Sr4As2O (#107) / ML-r2SCAN+rVV10 and r2SCAN / largest thickness coupling k2: 7.95 %
Be2SrP2 (#164) / ML-r2SCAN+SOC / valence spin splitting coefficient α: 0.0000 eV Å
CoB4 (#58) / ML-r²SCAN / elastic constant (C11): 503 GPa
Sn10Ga6Al3Te8As5 (#156) / ML-r2SCAN+rVV10 / formation energy with spin-orbit coupling: -0.30 eV/atom